Rough figures, taken from calculations and perturbed at random

Q: What does approximate hybrid DFT (HSE06) give for Mg(Zr)–V(O) in monoclinic zirconium dioxide?
A: The (−1/−2) defect level above the top of the valence band is 4.53 eV.

Q: What does approximate hybrid DFT (HSE06) give for Al(Hf)–Ba(Hf) in m-hafnia?
A: The pair binding energy for Fermi energy at the conduction band edge (positive = bound) is 0.38 eV.